Rough figures, taken from calculations and perturbed at random

With approximate HSE06, we obtain for a F_N substitution paired with F at a N site in wurtzite GaN (P63mc) a thermodynamic charge transition level (+2/0) from the valence band of 2.72 eV.

Calculations on interstitial Al diffusion in GeO2 (P3121) (α-quartz, charge +1) with approximate r2SCAN yield a migration enthalpy (in all three dimensions) of 2.59 eV.

With approximate HSE06, we obtain for the V_O-V_O complex in rhombohedral LaAlO3 a transition level for +2/+1 relative to the VBM of 3.67 eV.

With approximate HSE06, we obtain for the nearest-neighbour pair of substitutional Ge on the Si site and the Ge-on-Si substitution in α-quartz SiO2 (remark: Ge_Si–Ge_Si(-2) has rearranged away from the named sites; some electrons of Ge_Si–Ge_Si(-2) may be the host's own; the host may rearrange around Ge_Si–Ge_Si(-2)) a 0/-2 ionization level above the VBM of 6.73 eV.